# Neural-network predictions

- tetragonal Ba3Mg2ZnGa9 (space group I-4m2): ML-r²SCAN total solar absorptance of an opaque surface 40 %
- Ru6PtGa (space group P4/mmm): ML-r²SCAN total solar absorptance of an opaque surface 25 %
- tetragonal BaRuAuSb (space group P4/nmm): ML-r²SCAN total solar absorptance of an opaque surface 51 %
- Zr6NbN8 (space group Cm): ML-r²SCAN total solar absorptance of an opaque surface 41 %
- cubic Ni3Sc (space group Pm-3m): ML-r²SCAN total solar absorptance of an opaque surface 40 %
- tetragonal Mg2Ag4Pd3Si (space group P-4m2): ML-r²SCAN total solar absorptance of an opaque surface 29 %
- cubic MgZrCuAu (space group F-43m): ML-r²SCAN total solar absorptance of an opaque surface 45 %
- La2Pd3Zn (space group Fmmm): ML-r²SCAN total solar absorptance of an opaque surface 45 %
- tetragonal Hf2Ti2NbGaPd14 (space group I4/mmm): ML-r²SCAN total solar absorptance of an opaque surface 43 %
- monoclinic Y3MgCuAg2Au9 (space group Cc): ML-r²SCAN total solar absorptance of an opaque surface 34 %
- trigonal SrMn2Sb2 (space group P-3m1): ML-r2SCAN+rVV10 total solar absorptance of an opaque surface 63 %
- tetragonal VPd14Zn (space group P4/mmm): ML-r²SCAN total solar absorptance of an opaque surface 26 %